formula & symmetry & system & method & remark & result \\
\hline
Rb3Ti3N5 & Cmc2_1, No. 36 & - & ML-DFT-HSE06 & - & predicted band gap 2.55 eV \\
CaLaTaAl3Si2 & P-42m, No. 111 & - & ML-DFT-PBEsol & - & resistivity at 300 K 47 μΩ cm \\
C8H14CoO12 & P-1, No. 2 & - & ML-r2SCAN+U+rVV10 & - & hole mass 10.8 m_e \\
CsPrS2 & Cmme, No. 67 & T = 300 K & ML-r2SCAN+rVV10 & - & isotopically pure lattice thermal conductivity 2.70 W/(m K) \\
amorphous Hf56Ba44 oxide & - & - & ML-r2SCAN+rVV10 & a learned potential made the glass & formation energy -3.53 eV/atom \\
Ta2NiRhLa2 & Pmn2_1, No. 31 & - & ML-DFT-r2SCAN & - & bulk modulus 97 GPa \\
RbYMnTe3 & Cmcm, No. 63 & (100) surface plane & ML-DFT-r2SCAN & - & surface energy 0.38 J/m² \\
amorphous Si-Ba-O-N (cation ratio Si:Ba = 55:45, N/(N+O) = 0.42) & - & - & ML-r2SCAN with HSE06's shift & a learned potential made the glass; this method failed a lab check & predicted Tauc gap 3.88 eV \\
BaCuScTe2S & Cmcm, No. 63 & - & ML-DFT-r2SCAN & - & mean linear thermal expansion at 300 K 16.1 ppm/K \\
amorphous Si38Sr34La28 oxide & - & - & ML-r2SCAN with HSE06's shift & a learned potential made the glass; this method failed a lab check & predicted Tauc gap 5.83 eV \\
amorphous Ga–Si–Te (5 at.% Ga, 8 at.% Si and 87 at.% Te) & - & - & an ML model of a learned potential & - & density 5.39 g/cm³ \\
Y6CrNi2Ge6Rh9 & I4/mmm, No. 139 & - & ML-DFT-r2SCAN & - & plasma frequency 2.44 eV \\
Ag3TaTe2S2 & Cmm2, No. 35 & - & ML-HSEsol & - & electronic permittivity 5.32 \\
In5GaBi & P4/mmm & - & ML-DFT-r2SCAN & - & predicted band gap 0.00 eV \\
Hf0.8Ca0.2O1.8/ML MoS2 & - & - & ML-r2SCAN with hybrid band edges & a learned potential made the glass; this method failed a lab check & electron barrier 2.88 eV \\
Ta2AgF12 (2L) & - & - & ML-r2SCAN+rVV10 & this method failed a lab check & work of separation 0.259 J/m² \\
CeTe2I2 & C2/m, No. 12 & (001) surface plane & ML-r2SCAN+rVV10 & - & ionization potential 5.66 eV \\
Rb2CuCl3 & Pnma, No. 62 & - & ML-r2SCAN+rVV10 & - & mean electron effective mass 0.42 electron masses \\
Sr6Bi2Mg2Te5 & R-3m, No. 166 & (11-20) surface plane & ML-r2SCAN+rVV10 & - & ionization potential 3.71 eV \\
SrSi2O2 & P-3m1, No. 164 & - & ML-DFT-r2SCAN & - & predicted band gap 0.18 eV \\
AgWSbO6 & Pbcn, No. 60 & - & ML-DFT-r2SCAN & - & electronic permittivity by r2SCAN 4.71 \\
amorphous Fe15Se85 & - & - & ML-r2SCAN with HSE06's shift & a learned potential made the glass; this method failed a lab check & predicted Tauc gap 1.41 eV \\
CuZn2Se & Pmm2, No. 25 & (001) surface plane & ML-DFT-r2SCAN & - & surface energy 0.23 J/m² \\
FePt(100)/RbTmO2(0001) & - & - & ML-r2SCAN+rVV10 with HSE06 band edges & this method failed a lab check; 4f levels left out & electron barrier 4.36 eV \\
α-gallium germanium telluride & - & As-on-Te substitution & ML-DFT-HSE06 & further charges may be stable & transition level above valence band (0/-1) 0.01 eV \\
KTaO3–KNb0.5Sb0.5O3 heterointerface on CaTiO3(001) & - & - & an ML model of a dielectric-dependent hybrid with spin–orbit coupling & this method failed a lab check & hole barrier from the first layer into the second 0.29 eV \\
Fe(110)/ML ZrSe2 contact & - & - & ML-r2SCAN+rVV10 & - & unrelaxed work of separation 1.62 J/m² \\
GaAlP2 & R3m & - & ML-DFT-r2SCAN & - & mean linear thermal expansion at 300 K 4.2 ppm/K \\
Ag2Fe3Ga & P63/mmc & - & ML-DFT-r2SCAN & - & plasma frequency 4.64 eV \\
Ca2MnNb2O8 & C2/c, No. 15 & - & ML-r2SCAN+U & - & bulk modulus 115 GPa \\
RbMgCl4·H2O & C2/c, No. 15 & - & ML-r2SCAN+U & - & hole mass 6.0 m_e \\
amorphous Si-La-O-N (cation ratio Si:La = 52:48, N/(N+O) = 0.26) & - & - & an ML model of a learned potential & - & density 4.74 g/cm³ \\